{"formula": "La₄Mg₁₅Co₆Si₈Ni₃", "sg": "R3̄m, #166", "xc": "ML-r²SCAN", "formation energy [eV/atom]": -0.33}
{"formula": "AlSn₂Pt₉Rh₁₂", "sg": "P4/n, #85", "xc": "ML-r²SCAN", "formation energy [eV/atom]": -0.22}
{"formula": "CdZn₂₃Ga₂₄O₂₄N₂₄", "sg": "Cm, #8", "xc": "ML-r²SCAN", "formation energy [eV/atom]": -1.07}
{"formula": "Li2Rh3Ge", "sg": "P-3m1", "case": "(0001) surface", "xc": "ML-r²SCAN+rVV10", "surface energy [J/m2]": 1.94}